ML estimates for known or invented materials (not calculations).

A neutral missing Y atom in Y₂MgS₄ (Pnma, no. 62) (Y-rich growth conditions) was studied in ML-r2SCAN+rVV10, where its formation energy equals 10.10 eV.
A neutral C vacancy in Ti3AgC (Cmcm) (C-rich) was studied in ML-r2SCAN meta-GGA, where its formation energy equals 3.23 eV.
Within ML-r2SCAN+rVV10, a neutral missing Te atom in Rb₂AgNbTe₄ (Fddd, no. 70) (Te-rich growth conditions) is found to have a formation energy of 2.81 eV.
A neutral missing O atom in LiCrO₃ (Pnma, no. 62) (O-rich growth conditions) was studied in ML-r2SCAN+U, where its formation energy equals 1.80 eV.
Within ML-r2SCAN meta-GGA, a neutral Mg vacancy in Mg2Ir6B (P-62m) (Mg-rich) is found to have a formation energy of 2.79 eV.
Within ML-r2SCAN meta-GGA, a neutral Co vacancy in MgCo2 (Fd-3m) (Co-rich) is found to have a formation energy of 1.34 eV.
A neutral missing C atom in B₄CSe₄ (Cmc2₁, no. 36) (C-rich growth conditions) was studied in ML-r2SCAN meta-GGA, where its formation energy equals 2.88 eV.
A neutral missing S atom in As₃Rh₃S₁₁ (Pn3̄, no. 201) (S-rich growth conditions) was studied in ML-r2SCAN meta-GGA, where its formation energy equals 1.21 eV.
Within ML-r2SCAN meta-GGA, a neutral missing O atom in Ti₂SiO₆ (P1, no. 1) (O-rich growth conditions) is found to have a formation energy of 5.02 eV.
Within ML-r2SCAN meta-GGA, a neutral missing Al atom in ScAlO₃ (P6₃mc, no. 186) (Al-rich growth conditions) is found to have a formation energy of 12.34 eV.
A neutral Bi vacancy in RbBiSe2 (P21/c) (Bi-rich) was studied in ML-r2SCAN+rVV10, where its formation energy equals 2.58 eV.
Within ML-r2SCAN+U, a neutral missing Zn atom in Zn₆Cr₂WO₁₅ (P4₂mc, no. 105) (Zn-rich growth conditions) is found to have a formation energy of 5.11 eV.
Within ML-r2SCAN meta-GGA, a neutral missing Si atom in BaMoSi₂O₇ (Cmcm, no. 63) (Si-rich growth conditions) is found to have a formation energy of 7.57 eV.
Within ML-r2SCAN meta-GGA, a neutral Sb vacancy in Ba6CuSb2 (P-62m) (Sb-rich) is found to have a formation energy of 3.68 eV.
Within ML-r2SCAN meta-GGA, a neutral O vacancy in Pt3Pa3O11 (Pm-3m) (O-rich) is found to have a formation energy of 2.68 eV.
Within ML-r2SCAN meta-GGA, a neutral Y vacancy in YZn2Ge2 (I4/mmm) (Y-rich) is found to have a formation energy of 2.12 eV.
Within ML-r2SCAN meta-GGA, a neutral missing Ga atom in Au₂AgGa (I4̄, no. 82) (Ga-rich growth conditions) is found to have a formation energy of 0.66 eV.
Within ML-r2SCAN+rVV10, a neutral missing Tl atom in Tl₂HfS₂ (R3̄m, no. 166) (Tl-rich growth conditions) is found to have a formation energy of 0.30 eV.
Within ML-r2SCAN+U, a neutral missing Ni atom in NiW₂O₇ (Pnna, no. 52) (Ni-rich growth conditions) is found to have a formation energy of 5.50 eV.
A neutral missing O atom in TaAsO₄ (Pna2₁, no. 33) (O-rich growth conditions) was studied in ML-r2SCAN meta-GGA, where its formation energy equals 4.00 eV.
Within ML-r2SCAN meta-GGA, a neutral Au vacancy in SrCa2AuN (P4/mmm) (Au-rich) is found to have a formation energy of 1.87 eV.
Within ML-r2SCAN+rVV10, a neutral missing Bi atom in Mn₂MoBi₆ (Cm, no. 8) (Bi-rich growth conditions) is found to have a formation energy of 1.01 eV.
A neutral N vacancy in Ba21Sr3Sb8As4N4 (I-4m2) (N-rich) was studied in ML-r2SCAN meta-GGA, where its formation energy equals 1.66 eV.
A neutral missing Bi atom in BiPO₄ (C222₁, no. 20) (Bi-rich growth conditions) was studied in ML-r2SCAN meta-GGA, where its formation energy equals 7.90 eV.
Within ML-r2SCAN meta-GGA, a neutral missing Cu atom in Zr₃Cu₂In₃ (Cmcm, no. 63) (Cu-rich growth conditions) is found to have a formation energy of 1.10 eV.
A neutral missing O atom in CsRa₆Zr₇O₂₁ (R3̄, no. 148) (O-rich growth conditions) was studied in ML-r2SCAN meta-GGA, where its formation energy equals 0.04 eV.
Within ML-r2SCAN meta-GGA, a neutral N vacancy in HfN (P63/mmc) (N-rich) is found to have a formation energy of 4.17 eV.
A neutral missing O atom in Ni₁₀O₁₁ (P1̄, no. 2) (O-rich growth conditions) was studied in ML-r2SCAN+U, where its formation energy equals 2.69 eV.
Within ML-r2SCAN meta-GGA, a neutral O vacancy in CaSc12O19 (P63/mmc) (O-rich) is found to have a formation energy of 6.48 eV.
Within ML-r2SCAN+rVV10, a neutral missing Th atom in Na₂Cu₂ThS₄ (C2/m, no. 12) (Th-rich growth conditions) is found to have a formation energy of 7.69 eV.
Within ML-r2SCAN+U, a neutral H vacancy in AlO(OH) (Pmn21) (H-rich) is found to have a formation energy of 3.02 eV.
A neutral missing Mg atom in Mg₂AlGe₂P₅ (P2₁, no. 4) (Mg-rich growth conditions) was studied in ML-r2SCAN meta-GGA, where its formation energy equals 4.47 eV.